ScAu8Sn2 in C2/m was studied in ML-r2SCAN meta-GGA, where its −ε′/ε″ (633 nm) equals 0.65.